Estimates, from a fitted model

Columns: ML-estimated volume per atom V₀ [Å³ per atom]; ML-estimated rigidity [gigapascals]; ML-estimated elastic modulus [GPa]; ML-estimated enthalpy of formation ΔH_f [eV/atom]; ML-estimated room-temperature thermal conductivity [W/(m K)]
Na3Sr9Tm2Cr5O26 14.16 38.5 98 -2.8 1.63
RbCdAuTe2 32.9 10.0 26.3 -0.61 0.490
Rb4Mg2Mn2Si3O12 15.32 32.1 80 -2.7 1.65
Nd0.98Fe0.02HO 13.93 48.1 124 -2.4 2.56
CsP0.9Sb0.1O2F2 18.90 8.7 21.6 -2.7 0.94
Ba0.387Eu0.5436Gd0.0604TiO2.95 (Pm-3m) 12.33 101 244 -3.5 2.69
C6H4Cl5W2K4 19.23 8.8 22.0 -0.66 1.43
Sr3Al12Rh4 18.04 60 148 -0.69 7.6
EuCoRuF4 14.23 31.1 81 -2.6 1.68
CaRu0.9Mn0.1O3 11.36 67 175 -2.1 3.08
Rb2LiYCl6 27.6 11.5 28.7 -2.5 0.87
Nd3Si3O10F 13.02 57 148 -3.6 1.51
Ba5Zn4B8O21 13.07 26.9 70 -2.7 2.31
FeMnSnSe4 24.2 18.7 48.0 -0.54 1.65
Na2CrBaF7 14.02 23.5 58 -3.4 1.33
Ba4Fe2O7 17.33 35.5 92 -2.6 2.42
Ba3CePC3O13 14.30 32.5 83 -2.8 1.81
Ba3Ge2Te4 36.3 16.7 42.7 -1.3 0.62
H4K2Ni 16.60 9.0 22.7 -0.23 2.15
GeH2C2SeO3 14.36 8.8 22.0 -0.76 2.18
Mn1.98Zn0.02As 14.96 35.5 91 -0.27 5.6
Ag6K2Se7Tb2 24.9 17.1 44.4 -1.0 0.499
EuErAgO3 (Pnma) 15.38 45.3 118 -2.8 2.32
K3AlAs2Se8 29.8 8.4 20.9 -0.77 0.77
CsTa4Cl11 23.9 14.2 36.8 -1.6 1.98
Na4RuO5 11.91 33.4 85 -1.6 3.23
orthorhombic SmPbS3 (Pnma) 23.8 30.3 74 -1.4 0.73
Cs2NaSrC5S5N5 23.1 7.5 18.7 -0.47 1.06
Na9B3P8O29 11.95 29.6 71 -2.6 1.83
H2LiIrC6N6 14.58 10.2 25.6 0.05 2.83
Zn2Ag8BC4N2O3 14.63 21.2 56 -0.15 1.22
FeC4BrF10 14.92 7.0 17.2 -1.6 1.57